## Cccm SrGa2Te4(010) on Fm-3m K2PtCl6(111)
ML-r2SCAN+rVV10 with HSE06 band edges results
valence band lineup (film measured from the substrate): 2.42 eV